Compound  Symmetry  Theory  Result
BaO2  Immm  ML-DFT-r2SCAN  ion-clamped dielectric constant 3.28
YCd3PS3  Pmmn  ML-DFT-r2SCAN  electronic dielectric permittivity ε<sub>el</sub> (r2SCAN meta-GGA) 6.46
Cu2CdGeTe4  I-42m  ML-r2SCANh  ion-clamped dielectric constant 11.8
Ca<sub>2</sub>InGaS<sub>5</sub>  No. 36  ML-DFT-r2SCAN  ion-clamped dielectric constant 5.79
SmGeNbO<sub>6</sub>  No. 102  ML-DFT-HSE06  ion-clamped dielectric constant 4.46
dipotassium dimolybdate  No. 2  ML-DFT-HSE06  ion-clamped dielectric constant 3.00
BaTbHoAg2S5  Cmcm  ML-r2SCAN and r2SCAN+rVV10  ion-clamped dielectric constant 6.45
Na<sub>2</sub>Gd<sub>3</sub>AsW<sub>4</sub>O<sub>20</sub>  No. 82  ML-HSE06, on the structure from r2SCAN  ion-clamped dielectric constant 3.60
magnesium metaniobate  No. 38  ML-DFT-HSE06  ion-clamped dielectric constant 4.65
KBa<sub>2</sub>Nb<sub>3</sub>O<sub>10</sub>  No. 63  ML-DFT-HSE06  ion-clamped dielectric constant 4.11
Nb3BiSe3O6  C2  ML-DFT-r2SCAN  ion-clamped dielectric constant 8.8
Rb2MgH4  Pnma  ML-DFT-HSE06  ion-clamped dielectric constant 2.66
K2BeB6O11  I41cd  ML-DFT-r2SCAN  ion-clamped dielectric constant 2.35
Mg<sub>2</sub>AlSn<sub>2</sub>AuO<sub>7</sub>  No. 82  ML-r2SCAN and r2SCAN+rVV10  ion-clamped dielectric constant 4.38
C<sub>8</sub>H<sub>15</sub>NO<sub>6</sub>  No. 4  ML-DFT-HSE06  ion-clamped dielectric constant 2.40
Sn(OH)Br  P31  ML-DFT-HSE06  ion-clamped dielectric constant 4.43